Estimates from a network trained on simulations

Within ML-DFT (r2SCAN), BaAl2Si3O4N4 [P-1, triclinic] is found to have an estimated band gap E_g of 4.55 eV.
Within ML-r2SCAN with HSE06 band edges, Nb3Rh in contact with gallium nitride (000-1) (remark: this method failed a lab check) is found to have an n-SBH of 0.87 eV.
CaAg5Ga7 [Fdd2, orthorhombic] was studied in ML-DFT (r2SCAN), where its Drude plasma frequency equals 4.57 eV.
Within an ML model of a dielectric-dependent hybrid+SOC, the junction between YAl0.25Lu0.75O3 and strontium titanate on a (001) Sr0.5Pb0.5Hf0.5Ti0.5O3 substrate (remark: this method failed a lab check) is found to have a valence band offset E_v(YAl0.25Lu0.75O3) − E_v(SrTiO3) of 0.02 eV.
amorphous Sn46Li27As21In6 oxide was studied in ML-r2SCAN+rVV10 (remark: a learned potential made the glass), where its density equals 5.41 g cm⁻³.
amorphous Te-S-Sb-Ge (20 at.% S, 17 at.% Sb and 12 at.% Ge, balance Te) was studied in ML-r2SCAN+rVV10 (remark: a learned potential made the glass), where its modulus of elasticity in tension equals 19.7 GPa.
Within ML-DFT (r2SCAN), amorphous Co63W21La16 (remark: a learned potential made the glass; the modulus is about 15% above a fully relaxed glass's) is found to have a modulus of elasticity in tension of 93 GPa.
Within ML-DFT (r2SCAN), BiNi on amorphous HfO2 (remark: a learned potential made the glass) is found to have a work per unit area to separate the interface without relaxation of 0.11 J m-2.
Within an ML model of the study of adsorption in HSE06 (starting from r2SCAN's structures), the (110) surface of Mn2TcAl [Fm-3m] is found to have an O adsorption energy (HSE06) of -1.11 eV.
tetragonal yttrium disilicide (001) on top of tetragonal CaZnF4(001) was studied in ML-r2SCAN+rVV10 with HSE06 band edges (remark: this method failed a lab check), where its n-SBH equals 1.60 eV.
A potassium vacancy defect in ordered K0.5Li0.5BeAs [P-3m1, trigonal] was studied in ML-r2SCAN+rVV10 with HSE06 band edges (remark: further charges may be stable), where its charge-state transition level (0/-) referenced to the VBM equals 0.02 eV.
Within ML-r2SCAN+rVV10, amorphous Si0.892C0.108:H (35 at.% H, 2.215 g/cm3) (remark: a learned potential made the glass) is found to have a formation energy relative to the pure elements of 0.19 eV per atom.
ordered K0.5Na0.5YbS2O8 [P-1, triclinic] was studied in ML-DFT (r2SCAN), where its modulus of rigidity (G) equals 25.9 GPa.
Within ML-DFT (r2SCAN), Rb2C2O4 [P21/c] is found to have a hole effective mass of 12.8 m_e.
Ge7H3N2ClOF8 [P-1, triclinic] was studied in ML-r2SCAN+rVV10, where its hole effective mass equals 4.4 m_e.
Within ML-hybrid DFT (HSE06), La2MgGeO6 [P2_1/c, monoclinic] is found to have an ε(0) of 22.7.
Within ML-r2SCAN+rVV10, amorphous aluminum phosphorus magnesium silicon oxide (Al0.5P0.21Mg0.15Si0.14O1.705) (remark: a learned potential made the glass) is found to have a modulus of elasticity in tension of 98 GPa.
Within ML-r2SCAN+rVV10, a neutral gallium vacancy defect in ordered Ga0.75Al0.25Sb [P-43m, cubic] (Ga-rich) is found to have a formation enthalpy of 2.39 eV.
Within ML-DFT (r2SCAN), MgVSi [Imm2] is found to have a Drude plasma frequency of 2.50 eV.
Within ML-DFT (r2SCAN), Mn3AlCu6Si5Sn3 [P4mm] is found to have a modulus of rigidity (G) of 54 GPa.
Within ML-hybrid DFT (HSE06), RbZn2(BO3)Br2 [P-3, trigonal] is found to have an estimated band gap E_g of 5.06 eV.
Within ML-r2SCAN+rVV10, averaged at 300 K, NaScO2 [Fd-3m, cubic] is found to have an average hole effective mass of 2.04 m_e.
Within ML-DFT (r2SCAN), the (210) surface plane of BaScO2F [P4/mmm, tetragonal] (from the bulk band edges) is found to have an E_vac − E_VBM of 4.63 eV.
The (10-11) surface plane of Bi2InSe [P6_3/mmc, hexagonal] was studied in ML-DFT (r2SCAN), where its surface energy per unit area equals 0.26 J m-2.